Estimates, from a fitted model

Columns: ML-estimated Debye temperature θ_D [K]; ML-estimated formation enthalpy [eV/atom]; ML-estimated melting point [K]; ML-estimated shear modulus [GPa]
Mn4Ga2LaIr is 310 -0.40 1490 54
LaIr1.9Pt0.1B2 is 274 -0.70 2148 60
Lu0.95Sc0.05Ni0.68Si3.13 is 478 -0.56 1557 76
Al2V2Ge is 528 -0.34 1610 88
Ni3Ir is 395 0.01 1759 97
Ca2SrP2 is 322 -1.33 1766 25.6
HfPRu0.15Rh0.85 is 340 -1.24 2133 94
La2P4Rh5 is 364 -1.12 1870 77
HfSbNi is 284 -0.67 1785 59
ErOs2 is 270 -0.31 2689 81
Ga20Ge4Se is 266 -0.10 559 28.6
ZrW is 276 -0.05 2594 59
AlO3 is 839 -2.08 1242 102
Y7Ag2S2 is 252 -0.96 1506 32.1
Fe6Cr6C is 525 -0.03 1552 102
Cd0.98S0.02 [P63/mmc, hexagonal] is 201 -0.03 600 21.6
Zr2GaIr5B2 [P4/mbm, tetragonal] is 340 -0.80 2163 121
EuAl2Pt3 [P6/mmm, hexagonal] is 281 -1.05 2026 69
NbPt5 is 273 -0.43 1955 97
YTlIn4 is 170 -0.33 884 19.0
Mn2Sb0.97Si0.03 is 229 -0.10 1185 22.8
NiSn2 is 243 -0.24 1014 36.6
BeAgSb is 251 0.00 1044 29.9
V4Pt3O16 is 353 -1.61 1235 39.8
CrH6CN3SAs3 is 254 -0.13 631 10.9
CaCo1.395Fe0.465As2 is 259 -0.64 1348 39.9
Ba0.7225Sr0.1275Ir4As12 is 302 -0.53 1635 68
ordered Ag2Te0.5S2.5 is 193 -0.11 793 15.9
Ce5Sb3 is 196 -1.06 2026 29.7
Ta0.8W0.2Se2 is 202 -0.81 1593 28.6
MgNiS2 is 407 -1.01 1519 42.3
Au0.51Co0.49Te2 is 198 -0.12 1024 26.8